Estimated by a model fitted to DFT

| Formula | Theory | Remark | Work of interfacial separation [J/m2] |
|---|---|---|---|
| P$\bar{4}$m2 CdZnTe$_{2}$(112) [zincblende (110)]/Fm$\bar{3}$m ZrO$_{2}$(110) junction | ML-estimated r²SCAN+rVV10 | - | 0.8 |
| P4/mmm MnPd(101)/P$\bar{3}$m1 La$_{2}$O$_{2}$Se(01$\bar{1}$1) junction | ML-estimated r²SCAN+rVV10 | this method failed a lab check: work of separation | 1.3 |
| P4/nmm ZrSiS(001)/Fm$\bar{3}$m Cs$_{2}$SnCl$_{6}$(100) junction | ML-estimated r²SCAN+rVV10 | this method failed a lab check: work of separation | 0.2 |
| Pm$\bar{3}$m SrHg(111)/Fd$\bar{3}$m HfMo$_{2}$(111) junction | ML-estimated r²SCAN+rVV10 | - | 3 |
| Fm$\bar{3}$m Rh(111)/Cmc2$_{1}$ BaZnF$_{4}$(110) junction | ML-estimated r²SCAN+rVV10 | this method failed a lab check: work of separation | 0.6 |
| Pm$\bar{3}$m ScPt$_{3}$(100)/P6$_{3}$/mmc Zr$_{3}$Al$_{3}$C$_{5}$(0001) junction | ML-estimated r²SCAN+rVV10 | - | 4.2 |
| I4/mcm Mo$_{5}$Si$_{3}$(110)/Pm$\bar{3}$m ScPt$_{3}$(111) junction | ML-estimated r²SCAN+rVV10 | - | 4.1 |
| P6322 Ni3N(0001) on Fddd TiGe2(010) | ML-estimated r²SCAN+rVV10 | - | 3.5 |
| Pm$\bar{3}$m AuZn(110)/Fd$\bar{3}$m MgSc$_{2}$S$_{4}$(110) junction | ML-estimated r²SCAN+rVV10 | this method failed a lab check: work of separation | 0.9 |
| Fm$\bar{3}$m SrSe(100)/P$\bar{4}$m2 AlInAs$_{2}$(100) [zincblende (110)] junction | ML-estimated r²SCAN+rVV10 | - | 0.4 |
| Fm$\bar{3}$m TaN(100)/Im$\bar{3}$m Mo(110) junction | ML-estimated r²SCAN+rVV10 | - | 4 |
| I4$_{1}$md TaP(001)/Pmmn Cu$_{3}$Al(001) junction | ML-estimated r²SCAN+rVV10 | - | 4.2 |